| Compound | Space group | Theory | Remark | Highest zone-center phonon frequency [cm⁻¹] |
|---|---|---|---|---|
| Ba3SiAs2Se8O2 | Pc, monoclinic | ML-r2SCAN+rVV10 | without LO-TO splitting | 885 |
| PaRbOSe2 | P21/m, monoclinic | ML-r2SCAN+rVV10 | without LO-TO splitting | 705 |
| Cu2SiO4 | P2221, orthorhombic | ML-r2SCAN+U | without LO-TO splitting | 980 |
| Ge7Sn3O20 | Cmmm, orthorhombic | ML-DFT-r2SCAN | without LO-TO splitting | 845 |
| BiZrO3I | Pca21, orthorhombic | ML-DFT-HSE06 | without LO-TO splitting | 677 |
| NbLaLiSbO7 | Pbcm, orthorhombic | ML-DFT-HSE06 | without LO-TO splitting | 866 |
| Lu2Ge2O7 | P-1, triclinic | ML-PBEsol+U | without LO-TO splitting | 871 |
| Mo2LaLiO8 | P2/c, monoclinic | ML-DFT-r2SCAN | without LO-TO splitting | 921 |